SrTiO₃ (R3c), (011̄5)-oriented surface by ML-DFT (r2SCAN) → surface energy per unit area 1.27 J m⁻²